Surrogate-model predictions

Crystal & Method & Remark & W$_{sep}$ [J/m2] \\
\hline
MoC(10$\bar{1}$0) (tungsten carbide type)–Os(0001) interface & estimated r2SCAN+rVV10 & this method has passed no lab check, and failed one on pairs that react & 5.39 \\
Sn-ended Zr$_2$SnC(0001) (211 MAX type)–Ta(110) interface & estimated r2SCAN+rVV10 & this method has passed no lab check, and failed one on pairs that react & 3.67 \\
P2$_1$/m Ir$_4$Si$_5$(100) grown on P6/mmm YGa$_2$(10$\bar{1}$1) & estimated r2SCAN+rVV10 & - & 2.32 \\
SiO$_2$(111) (α-cristobalite structure)–Ta(110) interface & estimated r2SCAN+rVV10 & this method failed a lab check: a work of adhesion's change between two substrates & 1.41 \\
Im-3m Ta(110) on R-3m Sr3V2O8(01-12) & estimated r2SCAN+rVV10 & this method failed a lab check: work of separation & 1.36 \\
P$\bar{4}$m2 Ga$_2$AsP(112) [zincblende (110)] grown on P$\bar{4}$3m Cu$_3$VS$_4$(110) & estimated r2SCAN+rVV10 & - & 1.01 \\
C2/m Hf$_2$Te(001) grown on P4/nmm BiOF(001) & estimated r2SCAN+rVV10 & this method failed a lab check: work of separation & 0.88 \\
Fm$\bar{3}$m Ir(110) grown on P4$_2$/mnm MgF$_2$(100) & estimated r2SCAN+rVV10 & this method failed a lab check: work of separation & 0.56 \\
VB(101) (CrB type)–Re(0001) interface & estimated r2SCAN+rVV10 & this method has passed no lab check, and failed one on pairs that react & 4.83 \\
I41md TaP(101) on Pnma SrIn2O4(001) & estimated r2SCAN+rVV10 & this method failed a lab check: work of separation & 1.53 \\
Fm$\bar{3}$m Ag(111) grown on Pm$\bar{3}$m NbRh$_3$(100) & estimated r2SCAN+rVV10 & - & 3.18 \\
P$\bar{6}$m2 WC(11$\bar{2}$0) grown on P6$_3$/mmc Ho(10$\bar{1}$0) & estimated r2SCAN+rVV10 & - & 3.69 \\
Pc Ag2ZnSiS4(010) on C2/c YNbO4(22-1) & estimated r2SCAN+rVV10 & - & 0.92 \\
P6/mmm VB$_2$(10$\bar{1}$2) grown on P$\bar{3}$m1 CaZn$_2$As$_2$(0001) & estimated r2SCAN+rVV10 & this method failed a lab check: work of separation & 2.08 \\
P$\bar{3}$m1 PdTe$_2$(0001) grown on R$\bar{3}$m Pt$_3$Te$_4$(0001) & estimated r2SCAN+rVV10 & - & 0.67 \\
R$\bar{3}$m LaCuO$_2$(01$\bar{1}$2) grown on I4/mmm La$_2$O$_2$Te(101) & estimated r2SCAN+rVV10 & - & 0.75 \\
I4/mcm CuAl$_2$(101) grown on P6$_3$/mcm Hf$_5$Si$_3$(10$\bar{1}$1) & estimated r2SCAN+rVV10 & - & 3.62 \\
Pm$\bar{3}$m ScRh$_3$(111) grown on P6$_3$/mmc Ti$_3$Al(0001) & estimated r2SCAN+rVV10 & - & 5.36 \\
P$\bar{4}$2$_1$c Pd$_4$S(100) grown on F$\bar{4}$3m AlP(110) & estimated r2SCAN+rVV10 & this method failed a lab check: work of separation & 2.59 \\
Fm-3m HfN(100) on R-3m YOF(0001) & estimated r2SCAN+rVV10 & this method failed a lab check: work of separation & 1.15 \\
C2/m Pt3Si(10-1) on Cmcm YGe(001) & estimated r2SCAN+rVV10 & - & 3.23 \\
Si-ended W$_5$Si$_3$(110) (W5Si3 type)–Bi(0001) interface & estimated r2SCAN+rVV10 & this method has passed no lab check, and failed one on pairs that react & 0.8 \\
P4/mmm TiAl(110) grown on P6$_3$mc ZnO(11$\bar{2}$0) & estimated r2SCAN+rVV10 & this method failed a lab check: work of separation & 2.24 \\
I4/mmm NbPd3(112) on P4/mmm FePt(101) & estimated r2SCAN+rVV10 & - & 4.23 \\
film of W (100) (Pm-3n) on Ag2BaSnSe4 (001) (I222) & estimated r2SCAN+rVV10 & this method failed a lab check: work of separation & 2.53 \\
R$\bar{3}$m Y$_2$C(0001) grown on F$\bar{4}$3m AlSb(110) & estimated r2SCAN+rVV10 & this method failed a lab check: work of separation & 1.9 \\
Pm$\bar{3}$m MgPd(111) grown on R$\bar{3}$m SnSb$_2$Te$_4$(0001) & estimated r2SCAN+rVV10 & this method failed a lab check: work of separation & 1.58 \\
P$\bar{4}$2$_1$c Pd$_4$S(110) grown on P4$_2$/mnm CoF$_2$(101) & estimated r2SCAN+rVV10 & this method failed a lab check: work of separation & 1.09 \\
Im$\bar{3}$m Nb(111) grown on F$\bar{4}$3m AlAs(110) & estimated r2SCAN+rVV10 & this method failed a lab check: work of separation & 3.04 \\
Ca-ended CaSnO$_3$(010) (orthorhombic perovskite type)–Zn(0001) interface & estimated r2SCAN+rVV10 & this method failed a lab check: a work of adhesion's change between two substrates & 0.85 \\
P6$_3$/mmc CuS(0001) grown on Pm$\bar{3}$m YB$_6$(111) & estimated r2SCAN+rVV10 & - & 1.34 \\
Fd$\bar{3}$m MgCu$_2$(111) grown on Fd$\bar{3}$m ZnCr$_2$O$_4$(100) & estimated r2SCAN+rVV10 & this method failed a lab check: work of separation & 2.75 \\